Output of a DFT surrogate for possibly hypothetical materials:

| Formula | Symmetry | Theory | m_h* [m0] |
|---|---|---|---|
| AgSc₅Se₈ | P6₃/m, hexagonal | ML-DFT (r2SCAN) | 0.73 |
| Fr₃Ag₃As₂ | R3̄m, rhombohedral | ML-r2SCAN+rVV10 | 0.88 |
| NaInSb | C2/m, monoclinic | ML-r2SCAN+rVV10 | 0.39 |
| KRbY₂H₁₆N₈ | P2₁/m, monoclinic | ML-DFT (r2SCAN) | 5.0 |
| TlCrP₂Se₄S₃ | C2, monoclinic | ML-r2SCAN+rVV10 | 1.94 |
| NaInAs2O7 | C2 | ML-DFT (r2SCAN) | 3.9 |
| SrBi₂O₄ | R3̄m, rhombohedral | ML-DFT (r2SCAN) | 2.47 |
| K₄Rb₂Ba₃Ta₆O₂₁ | Pc, monoclinic | ML-DFT (r2SCAN) | 3.4 |